Values estimated by a neural network:

Q: What does ML-DFT-r2SCAN give for Ba and Pt on each other's sites in Ba-Pt compound BaPt in Cmcm, no. 63 (charge: 0)?
A: The energy cost of swapping two nearby atoms is 5.34 eV.

Task: estimate the ML-r2SCAN+rVV10 result for As and S on each other's sites in arsenic(III) sulfide in P2_1/c, no. 14 (charge: 0).
Answer: energy cost of swapping two nearby atoms 1.84 eV

Task: estimate the ML-DFT-r2SCAN result for Nb and Ni on each other's sites in NbNiP2 (niobium nickel phosphide) in Pnma, no. 62 (charge: 0).
Answer: energy cost of swapping two nearby atoms 2.95 eV

Q: What does ML-DFT-r2SCAN give for Co and Sn on each other's sites in Mn2CoSn in Imm2 (charge: 0)?
A: The energy cost of swapping two nearby atoms is 0.84 eV.

Task: estimate the ML-DFT-r2SCAN result for Sn and Mg on each other's sites in magnesium stannide in Fm-3m, no. 225 (charge: 0).
Answer: energy cost of swapping two nearby atoms 3.30 eV

Q: What does ML-r2SCAN+rVV10 give for Be and Hg on each other's sites in HgBe2Se3 in Cc (charge: 0)?
A: The energy cost of swapping two nearby atoms is 0.20 eV.

Q: What does ML-DFT-r2SCAN give for Pd and Ta on each other's sites in Ta-Pd compound TaPd2 in P6_222, no. 180 (charge: 0)?
A: The energy cost of swapping two nearby atoms is 1.60 eV.

Q: What does ML-DFT-r2SCAN give for Ca and Al on each other's sites in Ca3Al4O9 (calcium aluminum oxide) in Cmm2, no. 35 (charge: 0)?
A: The energy cost of swapping two nearby atoms is 2.71 eV.

Task: estimate the ML-DFT-r2SCAN result for Ge and Si on each other's sites in TiHf4Si4Ge2 in Pca2_1, no. 29 (charge: 0).
Answer: energy cost of swapping two nearby atoms -0.01 eV

Q: What does ML-DFT-r2SCAN give for Mn and Si on each other's sites in MnSi2 in Fm-3m (charge: 0)?
A: The energy cost of swapping two nearby atoms is 2.35 eV.

Q: What does ML-DFT-r2SCAN give for Al and Ge on each other's sites in Fe6AlGe (iron aluminum germanide) in Pmmn, no. 59 (charge: 0)?
A: The energy cost of swapping two nearby atoms is -0.03 eV.

Task: estimate the ML-DFT-r2SCAN result for Ga and Al on each other's sites in MnGaAl in P4/nmm (charge: 0).
Answer: energy cost of swapping two nearby atoms 0.15 eV